Machine-learning estimates, not calculations

{"compound": "monoclinic Ni3Sn4(100) on top of rock-salt HoAs(100)", "method": "ML-predicted r2SCAN+rVV10", "work of separation per unit area [J/m2]": 1.81}
{"compound": "P63mc BeO(10-10) on Ibam Ba2ZnBi2(110)", "method": "ML-predicted r2SCAN+rVV10", "work of separation per unit area [J/m2]": 0.55}
{"compound": "CuPd(110) on top of tugarinovite-type MoO2(−101)", "method": "ML-predicted r2SCAN+rVV10", "remark": "this method has passed no lab check, and failed one on pairs that react", "interface separation energy [J/m2]": 1.2}
{"compound": "tetragonal TiSb2(112) on top of 1T-PtTe2(0001)", "method": "ML-predicted r2SCAN+rVV10", "work of separation per unit area [J/m2]": 0.72}
{"compound": "orthorhombic Ti3B4(001) on top of Chevrel-phase Mo3Te4(10-11)", "method": "ML-predicted r2SCAN+rVV10", "work of separation per unit area [J/m2]": 2.24}
{"compound": "bcc Cr(111) on top of hexagonal Ru7B3(0001)", "method": "ML-predicted r2SCAN+rVV10", "work of separation per unit area [J/m2]": 5.33}
{"compound": "hexagonal Cr2AlC(0001) on top of rhombohedral Al4C3(0001)", "method": "ML-predicted r2SCAN+rVV10", "remark": "this method failed a lab check: work of separation", "work of separation per unit area [J/m2]": 2.36}
{"compound": "cubic TiRu(111) on top of C15 LuIr2(100)", "method": "ML-predicted r2SCAN+rVV10", "work of separation per unit area [J/m2]": 4.52}
{"compound": "orthorhombic IrGe(101) on top of tetragonal Sr4P2O(110)", "method": "ML-predicted r2SCAN+rVV10", "remark": "this method failed a lab check: work of separation", "work of separation per unit area [J/m2]": 1.23}
{"compound": "tetragonal HgCdTe2(100) [zincblende (110)] on top of cubic BaSnO3(110)", "method": "ML-predicted r2SCAN+rVV10", "work of separation per unit area [J/m2]": 0.63}
{"compound": "P6/mmm TaB2(10-12) on Fm-3m TaN(100)", "method": "ML-predicted r2SCAN+rVV10", "work of separation per unit area [J/m2]": 4.37}
{"compound": "rhombohedral Ba2BiSbO6(01-12) on top of rhombohedral RbSmO2(0001)", "method": "ML-predicted r2SCAN+rVV10", "work of separation per unit area [J/m2]": 0.78}
{"compound": "fcc Ag(100) on top of rhombohedral Sb2Te2Se(0001)", "method": "ML-predicted r2SCAN+rVV10", "remark": "this method failed a lab check: work of separation", "work of separation per unit area [J/m2]": 0.77}
{"compound": "P3121 IrGe4(10-11) on F-43m ZnSe(110)", "method": "ML-predicted r2SCAN+rVV10", "remark": "this method failed a lab check: work of separation", "work of separation per unit area [J/m2]": 0.55}
{"compound": "hexagonal CuS(0001) on top of rhombohedral Ga2O3(0001)", "method": "ML-predicted r2SCAN+rVV10", "remark": "this method failed a lab check: work of separation", "work of separation per unit area [J/m2]": 0.98}
{"compound": "hexagonal Zr5Si3(10-10) on top of hexagonal Be(10-11)", "method": "ML-predicted r2SCAN+rVV10", "work of separation per unit area [J/m2]": 3.33}